Note: every value here is a machine-learned estimate of the named method's result; none was calculated or measured. Some random noise has been added.

The value we adopt for the ML-predicted r2SCAN bulk-to-interface segregation energy of the amorphous Ta0.7La0.3O2.2/Si(001) heterointerface hosting interstitial Ni (remark: an idealized interface; a learned potential made the glass) is 0.0 eV.
For Te on the Si sublattice placed at the amorphous Si0.7Ge0.3O2-on-Si(001) interface (remark: an idealized interface; a learned potential made the glass), the best-site segregation energy at the ML-predicted r2SCAN level of theory is -2.07 eV.
The ML-predicted r2SCAN functional places the segregation energy per dopant atom for the Sc/Si(001) heterointerface hosting an interstitial Zr atom (remark: an idealized interface) at -1.64 eV.
The ML-predicted r2SCAN prediction for the interfacial segregation energy of the Fe_i defect in the interfacial region of Ni3Ge/Si(111) (remark: an idealized interface) is -1.8 eV.
